Within ML-PBEsol + spin-orbit coupling, Zr<sub>2</sub>Ta<sub>2</sub>Ir<sub>9</sub>Ru (No. 194) is found to have an electron-phonon resistivity at 300 K of 45.3 μΩ-cm.
Nb4ZnN3 (R-3m) was studied in ML-GGA-PBEsol, where its electron-phonon resistivity at 300 K equals 75 μΩ-cm.